# Values estimated by a neural network for possibly hypothetical materials

compound  space group  functional  shear modulus [GPa]
Ca3SrSc2Ta2O12  P-3  ML-r2SCAN  89
MgSbMoO₅  Fd3̄m  ML-r2SCAN  59
HgRhSiO₄(OH)  Pnma  ML-r2SCAN  58
ordered RbBaSb₀.₇₅As₀.₂₅  Pmc2₁  ML-r2SCAN  9
RhPdAl₂  P4/mmm  ML-r2SCAN  70
PbTi₄S₈  C2/m  ML-r2SCAN  30
Sc₃Co₄As₄  Pm  ML-r2SCAN  71
Mg₄RhPdGe₂  P6̄m2  ML-r2SCAN  56